Surrogate-model predictions

ML-predicted HSE06 run on 4H-SiC (P63mc), N on Si's site next to O on C's site finished: E_b (> 0 is attractive) for N_Si^{×} + O_C^{•} → (N_Si–O_C)^{•} = 3.44 eV
ML-estimated HSE06 run on HfO2 (Pca21), Se on O's site next to Ti on Hf's site (remark: shallow levels aren't counted) finished: (-1/-2) CTL above the VBM = 5.16 eV